compound & space group & case & theory & remark & result \\
\hline
Ti3Pt5 on top of aluminum antimonide (110) & - & - & ML-r²SCAN & - & specific interfacial energy 0.35 J/m^2 \\
V3Co3GePt4Rh & No. 200 & - & ML-r²SCAN & - & heat of formation -0.35 eV/atom \\
CuAu(101) in contact with scandium disilicate (110) & - & - & ML-r²SCAN+rVV10 with HSE06 band edges & - & φBn 2.22 eV \\
La25Zn9Cu6(104) surface & No. 123 & - & ML-r²SCAN+rVV10 & - & work function 3.15 eV \\
ZnTa2S4 & No. 227 & interchange of one Ta atom and one Zn atom, charge: 0 & ML-r²SCAN & - & formation energy of a close antisite pair 2.56 eV \\
β-Al1.25In0.25Ga0.5O3–β-AlGa0.5In0.5O3 heterointerface on β-Al0.75In0.25GaO3(001) & - & - & an ML model of a dielectric-dependent hybrid with spin–orbit coupling & this method failed a lab check & valence band offset Ev(β-Al1.25In0.25Ga0.5O3) − Ev(β-AlIn0.5Ga0.5O3) -0.27 eV \\
Pr5Tl3 & I4/mcm & (110) surface & ML-r²SCAN & - & work function 3.31 eV \\
enargite Cu3AsS4 & - & As-site C & ML-HSE06 & further charges may be stable & charge-state transition level (+/0) referenced to the VBM 0.09 eV \\